Similarly, the ML-estimated hardness of Fe3GaP4 is 4.31 GPa.